Estimates from a network trained on simulations for materials that may not exist (not simulated directly).

amorphous Sb39Al29Se26Te6 by ML-r²SCAN (remark: a learned potential made the glass) → static dielectric constant 20
Sr7MgAl12O24Se2 [R3m, #160] by ML-r²SCAN (remark: without LO-TO splitting) → maximum zone-center phonon frequency (no LO-TO splitting) 971 1/cm
CaRh6Si3As [P-6m2, #187] by ML-PBEsol → modulus of rigidity 89 GPa
BaMg2Ge2O7 [Cmcm, #63] by ML-r2SCAN, quasi-harmonic to first order → r²SCAN orientation-averaged coefficient of linear thermal expansion at 300 K 7 ×10⁻⁶ K⁻¹